Surrogate-model predictions

hexagonal Tc(0001) with a cubic MgPd(100) overlayer
functional: surrogate r2SCAN+rVV10
work of separation per unit area: 3.5 J m-2

Fm-3m TiN(100) on Pnnm NiSb2(101)
functional: surrogate r2SCAN+rVV10
work of separation per unit area: 0.9 J m-2

fcc Pd(111) with an orthorhombic NbB(111) overlayer
functional: surrogate r2SCAN+rVV10
work of separation per unit area: 4.6 J m-2

P4/mbm V3B2(201) on Im-3m Ta(110)
functional: surrogate r2SCAN+rVV10
work of separation per unit area: 5.6 J m-2

TiSi$_{2}$(111) [Fddd] with a perovskite Ti$_{3}$AlC(100) overlayer
functional: surrogate r2SCAN+rVV10
work of separation per unit area: 3 J m-2

P63/mmc Ta2GaC(0001) on Pm-3m Sr3BiN(110)
functional: surrogate r2SCAN+rVV10
remark: this method failed a lab check: work of separation
work of separation per unit area: 1.3 J m-2

tetragonal MnIr(112) with a cubic LaH$_{2}$(111) overlayer
functional: surrogate r2SCAN+rVV10
work of separation per unit area: 2.4 J m-2

P4/nmm LaOF(001) on P-3m1 SrZn2As2(10-11)
functional: surrogate r2SCAN+rVV10
work of separation per unit area: 0.9 J m-2

P21/c As2S3(010) on Pbcn AlTaO4(001)
functional: surrogate r2SCAN+rVV10
work of separation per unit area: 0.4 J m-2

antifluorite Rh$_{2}$P(111) with a fcc Cu(100) overlayer
functional: surrogate r2SCAN+rVV10
work of separation per unit area: 2.7 J m-2

palmierite-type Ba$_{3}$P$_{2}$O$_{8}$(0001) with a delafossite PtCoO$_{2}$(01$\bar{1}$2) overlayer
functional: surrogate r2SCAN+rVV10
remark: this method failed a lab check: work of separation
work of separation per unit area: 0.5 J m-2

rhombohedral CdCN$_{2}$(01$\bar{1}$2) with a rhombohedral Ga$_{2}$O$_{3}$(10$\bar{1}$1) overlayer
functional: surrogate r2SCAN+rVV10
work of separation per unit area: 1.1 J m-2

cubic Cu$_{3}$Au(100) with a hexagonal Ti$_{2}$AlC(0001) overlayer
functional: surrogate r2SCAN+rVV10
work of separation per unit area: 4.4 J m-2

pyrochlore La$_{2}$Sn$_{2}$O$_{7}$(100) with a tetragonal Ir$_{3}$Si(001) overlayer
functional: surrogate r2SCAN+rVV10
remark: this method failed a lab check: work of separation
work of separation per unit area: 2.1 J m-2

paratellurite-structured TeO$_{2}$(101)–Tl(0001) interface
functional: surrogate r2SCAN+rVV10
remark: this method failed a lab check: a work of adhesion's change between two substrates
interface separation energy: 0.4 J m-2

rhombohedral Ga$_{2}$O$_{3}$(10$\bar{1}$1) with a β-WP$_{2}$(010) overlayer
functional: surrogate r2SCAN+rVV10
remark: this method failed a lab check: work of separation
work of separation per unit area: 1.4 J m-2